Output of a DFT surrogate for known or invented materials

[ML-r2SCAN+rVV10 with HSE06 band edges] orthorhombic P(010) grown on hexagonal MoTe2(0001): valence band offset E_v(P) − E_v(MoTe2) = 0.62 eV
[ML-r2SCAN+rVV10 with HSE06 band edges] P42/mnm IrO2(100) on R-3m RbYS2(10-14) (remark: this method failed a lab check): electron barrier height = 1.78 eV
[ML-DFT (r2SCAN)] SiAs2S4 in C2: r2SCAN high-frequency relative permittivity = 5.73
[ML-r2SCAN+rVV10] (11-21) TlAl6KB2 surface in P6/mmm, no. 191: E_surf = 0.93 J m-2
[ML-r2SCAN with HSE06 band edges] silicon carbide in P3m1, no. 156, phosphorus replacing carbon, in the growth environment that most promotes this defect (remark: further charges may be stable): ΔH_f (E_F = E_VBM + E_g/2) = 1.23 eV
[ML-r2SCAN+rVV10 with HSE06 band edges] TiN(001) on top of Ca-ended CaSnO3(010): electron barrier height = -0.17 eV
[ML-DFT (r2SCAN)] (100) magnesium stannide surface in Fd-3m, no. 227: E_surf = 0.67 J m-2
[ML-r2SCAN+rVV10] hexagonal BaAgP(0001) on top of monoclinic HfSe3(001) (remark: this method failed a lab check): work of interfacial separation = 0.92 J m-2